Values estimated by a neural network for real and hypothetical materials (not first-principles results):

ML-HSE06 + spin-orbit coupling run on In0.3125Al0.625Ga0.0625As/In0.5Al0.5As0.4375P0.5625 on GaSb(001) (remark: this method failed a lab check) finished: VBO (In0.3125Al0.625Ga0.0625As − In0.5Al0.5As0.4375P0.5625) = 0.13 eV
ML-HSE06 + spin-orbit coupling run on In0.125Ga0.875As0.6875P0.3125/Ge0.96875Sn0.03125 on GaAs(110) (remark: this method failed a lab check) finished: VBO (In0.125Ga0.875As0.6875P0.3125 − Ge0.96875Sn0.03125) = -0.75 eV
ML-HSE06 + spin-orbit coupling run on interface of MgS1−xTex (x = 0.0625) with ZnSe1−xTex (x = 0.0625) on GaAs(110) (remark: this method failed a lab check) finished: VBO (MgS0.9375Te0.0625 − ZnSe0.9375Te0.0625) = -0.98 eV
ML-HSE06 + spin-orbit coupling run on In0.1875Al0.4375Ga0.375As0.375Sb0.625/In0.125Al0.625Ga0.25Sb on GaSb(001) (remark: this method failed a lab check) finished: VBO (In0.1875Al0.4375Ga0.375As0.375Sb0.625 − In0.125Al0.625Ga0.25Sb) = -0.11 eV